Throughout this document, values are a machine-learned model's estimates of what the named functional would produce, not calculations or measurements. Some random noise has been added.

Result for the nearest-neighbour pair of a single O vacancy and an extra O atom between lattice sites in ZrO2, ML-estimated HSE06 level, binding energy (separated minus paired, all defects neutral): about 7.4 eV.
As for the 1NN complex of the Ag interstitial with As occupying one In site in In2O3 (remark: all defects neutral), the pair binding energy with ML-estimated HSE06 comes out at about 0.8 eV.
Evaluating the pair binding energy (neutral charge states, negative if unbound) for the nearest-neighbour configuration of one Nb atom in place of a host W atom and one Cr atom in an interstitial position in bulk 2H-WS2 with ML-estimated HSE06 gives 1.52 eV.
For an interstitial Zn atom next to a single Ga vacancy in InGaAs2, the pair binding energy (energy of the isolated neutral defects minus that of the neutral pair) expected from ML-estimated HSE06 is 3.84 eV.
The ML-estimated HSE06 result for the neutral-state binding energy of the nearest-neighbour configuration of Hf substituting for Ce and the F_i defect in fluorite CeO2 is 2.93 eV.
For interstitial Cr and one O atom in place of a host N atom side by side in BN (P63/mmc), the neutral-pair binding energy (positive when the pair is more stable than its separate neutral parts) expected from ML-estimated HSE06 is 1.06 eV.
The short answer is that the ML-estimated HSE06 neutral-pair binding energy (positive when the pair is more stable than its separate neutral parts) for an extra Au atom between lattice sites and Ga at a site normally held by Ca on neighbouring sites in fluorite CaF2 is 5.2 eV.
Property: binding energy (separated minus paired, all defects neutral); system: Ru at an interstitial site with an interstitial N atom as its nearest neighbour in TiO2 (P42/mnm); ML-estimated HSE06 value: about 3.4 eV.
